A fitted model's guesses for possibly hypothetical materials (not first-principles results)

ML-r²SCAN run on silver tungsten oxide (Ag₂WO₄) (Fd3̄m, no. 227) finished: DOS effective mass m*_DOS (holes) = 10 m_e
ML-r2SCAN+U run on Gd₂MgMnO₆ (C2/c, no. 15) finished: DOS effective mass m*_DOS (holes) = 3.6 m_e
ML-r²SCAN run on HoMg2AsO6 (R3) finished: DOS effective mass m*_DOS (holes) = 15 m_e
ML-r2SCAN+rVV10 run on Cl₄RbSc (P3m1, no. 156) finished: DOS effective mass m*_DOS (holes) = 6 m_e
ML-r²SCAN run on AsHNa₂ (I4mm, no. 107) finished: DOS effective mass m*_DOS (holes) = 2.6 m_e
ML-r²SCAN run on Ag2CaF4 (Pbam) finished: DOS effective mass m*_DOS (holes) = 9 m_e
ML-r²SCAN run on NaZnP3O9 (Pbcm) finished: DOS effective mass m*_DOS (holes) = 7 m_e
ML-r2SCAN+rVV10 run on InS2 (P-1) finished: DOS effective mass m*_DOS (holes) = 3.6 m_e